Estimated by a model fitted to DFT

{"compound": "cubic SrS (100) covered by cubic LaS (100)", "method": "estimated r2SCAN+rVV10", "remark": "this method failed a lab check: work of separation", "ideal work of separation (W_sep) [J/m^2]": 1.34}
{"compound": "palmierite-type Ba3P2O8 (0001) covered by hexagonal Ti2AlC (0001)", "method": "estimated r2SCAN+rVV10", "remark": "this method failed a lab check: work of separation", "ideal work of separation (W_sep) [J/m^2]": 0.44}
{"compound": "rhombohedral AgScO2 (0001) covered by trigonal SnSe2 (0001)", "method": "estimated r2SCAN+rVV10", "ideal work of separation (W_sep) [J/m^2]": 0.93}
{"compound": "Pnnm PtGe2(010) on P4/mmm MnPt(110)", "method": "estimated r2SCAN+rVV10", "ideal work of separation (W_sep) [J/m^2]": 2.71}
{"compound": "cubic CoSi (111) covered by cubic HfRu (100)", "method": "estimated r2SCAN+rVV10", "ideal work of separation (W_sep) [J/m^2]": 5}
{"compound": "trigonal GeO2 (10-11) covered by trigonal GaAsO4 (01-12)", "method": "estimated r2SCAN+rVV10", "ideal work of separation (W_sep) [J/m^2]": 2.32}
{"compound": "cubic antiperovskite Na3OCl (110) covered by hexagonal MoP (10-11)", "method": "estimated r2SCAN+rVV10", "remark": "this method failed a lab check: work of separation", "ideal work of separation (W_sep) [J/m^2]": 1.18}
{"compound": "Sr (001)/Sn-terminated Zr2SnC (0001) interface", "method": "estimated r2SCAN+rVV10", "remark": "this method has passed no lab check, and failed one on pairs that react", "separation work [J/m^2]": 2.04}
{"compound": "cubic TaN (100) covered by orthorhombic Nb3B4 (001)", "method": "estimated r2SCAN+rVV10", "ideal work of separation (W_sep) [J/m^2]": 2.86}
{"compound": "tetragonal ZnCN2 (110) covered by hexagonal Ta4AlC3 (0001)", "method": "estimated r2SCAN+rVV10", "remark": "this method failed a lab check: work of separation", "ideal work of separation (W_sep) [J/m^2]": 1.54}
{"compound": "tetragonal TaRu (101) covered by C11b TaNi2 (110)", "method": "estimated r2SCAN+rVV10", "ideal work of separation (W_sep) [J/m^2]": 4.84}
{"compound": "bcc Cs (100) covered by orthorhombic FeAl3Si2 (001)", "method": "estimated r2SCAN+rVV10", "ideal work of separation (W_sep) [J/m^2]": 1.13}
{"compound": "face-centered cubic Au (110) covered by cubic PdCu3 (110)", "method": "estimated r2SCAN+rVV10", "ideal work of separation (W_sep) [J/m^2]": 2.91}
{"compound": "orthorhombic SrCaSi (001) covered by trigonal Sm2O2Se (01-11)", "method": "estimated r2SCAN+rVV10", "ideal work of separation (W_sep) [J/m^2]": 1}
{"compound": "orthorhombic IrSi (101) covered by trigonal Ta2C (0001)", "method": "estimated r2SCAN+rVV10", "ideal work of separation (W_sep) [J/m^2]": 4.98}
{"compound": "orthorhombic K2SO4 (001) covered by monoclinic MoO2 (10-1)", "method": "estimated r2SCAN+rVV10", "remark": "this method failed a lab check: work of separation", "ideal work of separation (W_sep) [J/m^2]": 0.27}
{"compound": "CuPd (110)/RuB2 (110) interface", "method": "estimated r2SCAN+rVV10", "remark": "this method has passed no lab check, and failed one on pairs that react", "separation work [J/m^2]": 3.68}
{"compound": "hexagonal WS2 (0001) covered by tetragonal W2B (101)", "method": "estimated r2SCAN+rVV10", "remark": "this method failed a lab check: work of separation", "ideal work of separation (W_sep) [J/m^2]": 1.32}
{"compound": "monoclinic CaGa4O7 (100) covered by tetragonal Ir3Si (101)", "method": "estimated r2SCAN+rVV10", "remark": "this method failed a lab check: work of separation", "ideal work of separation (W_sep) [J/m^2]": 2.15}
{"compound": "monoclinic Ir4Si5 (100) covered by ζ-Fe2N-type W2C (101)", "method": "estimated r2SCAN+rVV10", "ideal work of separation (W_sep) [J/m^2]": 4.14}
{"compound": "P-6m2 TaN(11-20) on P-3m1 Sc2C(0001)", "method": "estimated r2SCAN+rVV10", "ideal work of separation (W_sep) [J/m^2]": 3.28}
{"compound": "TiN (001)/MgB-terminated MgB2 (10−14) interface", "method": "estimated r2SCAN+rVV10", "remark": "this method has passed no lab check, and failed one on pairs that react", "separation work [J/m^2]": 1.56}
{"compound": "body-centered cubic Ra (110) covered by hexagonal Ru (10-10)", "method": "estimated r2SCAN+rVV10", "ideal work of separation (W_sep) [J/m^2]": 2.37}
{"compound": "cubic BP (110) covered by tetragonal WSi2 (110)", "method": "estimated r2SCAN+rVV10", "remark": "this method failed a lab check: work of separation", "ideal work of separation (W_sep) [J/m^2]": 2.37}
{"compound": "hexagonal Ho (0001) covered by monoclinic Co2Al9 (101)", "method": "estimated r2SCAN+rVV10", "ideal work of separation (W_sep) [J/m^2]": 3.2}
{"compound": "orthorhombic La2TiO5 (001) covered by tetragonal SnO (001)", "method": "estimated r2SCAN+rVV10", "ideal work of separation (W_sep) [J/m^2]": 0.54}
{"compound": "tetragonal SnO2 (100) covered by yellow TlI (010)", "method": "estimated r2SCAN+rVV10", "ideal work of separation (W_sep) [J/m^2]": 0.42}
{"compound": "orthorhombic FeP2 (010) covered by SiO2 (101) [P41212]", "method": "estimated r2SCAN+rVV10", "ideal work of separation (W_sep) [J/m^2]": 2.04}
{"compound": "tetragonal SrS2 (112) covered by Cu3Au-type HfIr3 (100)", "method": "estimated r2SCAN+rVV10", "remark": "this method failed a lab check: work of separation", "ideal work of separation (W_sep) [J/m^2]": 2.79}
{"compound": "fcc Cu (100) covered by monoclinic Hf2Te (100)", "method": "estimated r2SCAN+rVV10", "ideal work of separation (W_sep) [J/m^2]": 2.3}
{"compound": "C11b TaNi2 (001) covered by cubic YB6 (110)", "method": "estimated r2SCAN+rVV10", "ideal work of separation (W_sep) [J/m^2]": 3.95}
{"compound": "cubic Hg3S2Cl2 (100) covered by tetragonal RbN3 (001)", "method": "estimated r2SCAN+rVV10", "ideal work of separation (W_sep) [J/m^2]": 0.4}